# Surrogate-model predictions for known or invented materials

Co6Ga7Cr6Dy32Si7 (Fm-3m, No. 225)
functional: ML-DFT-r2SCAN
widest phonon gap: 44 cm-1

intermetallic Rh5Pt6Al (P2/m, No. 10)
functional: ML-DFT-r2SCAN
states at Fermi level: 1.26 per eV per atom

Cs2Bi2ZnS5 (cesium bismuth zinc sulfide) (Pnma, No. 62)
functional: ML-r2SCAN+rVV10
Debye temperature: 194 K

TaMgO2N (I4/mcm, No. 140), (101)-oriented surface
functional: ML-DFT-r2SCAN
tensile surface stress averaged over directions: -0.13 N/m

Cu2AsO5H (P2_1/c, No. 14)
functional: ML-r2SCAN shifted to the HSE06 gap
onset of direct absorption at 10 per μm: 3.93 eV

ReNBr (P4/mbm, No. 127)
functional: ML-r2SCAN+rVV10
formation energy with spin-orbit coupling: -0.35 eV/atom

Er6ZrC2 (erbium zirconium carbide) (P-62m, No. 189)
functional: ML-r2SCAN+rVV10
remark: probably metallic, and in good metals electrons carry most of the heat
minimum lattice thermal conductivity: 0.536 W/(m K)

O2AlSi (P2_1/m, No. 11)
functional: ML-DFT-r2SCAN
Poisson ratio: 0.265

CoBiSeO6 (P-31c, No. 163)
functional: ML-DFT-HSE06
refractive index: 2.30

Fe4Ca3Li2SrN6 (P2/m, No. 10)
functional: ML-DFT-r2SCAN
hydrostatic bulk modulus: 85 GPa

GaCoRu2 (P4/mmm)
functional: ML-DFT-r2SCAN
colour CIELAB (L*): 81.8

MgAl4NbO8 (magnesium aluminum niobium oxide) (R3m, No. 160)
functional: ML-r2SCAN+U
longitudinal sound speed: 8.87 km/s

intermetallic Mg3WNi4 (I4/mmm, No. 139)
functional: ML-DFT-r2SCAN
width of hyperbolic range: 0.000 eV

Na3AcF6 (sodium actinium fluoride) (P2_1/c, No. 14)
functional: ML-DFT-r2SCAN
Debye temperature: 280 K

intermetallic Fe7Mo (Im-3m, No. 229)
functional: ML-r2SCAN+rVV10
plasmonic quality −ε1/ε2 at 633 nm: 0.03

CaCoFe4O8 (calcium cobalt iron oxide) (R3m, No. 160)
functional: ML-r2SCAN+U
distance to the next conduction band of its spin: 0.06 eV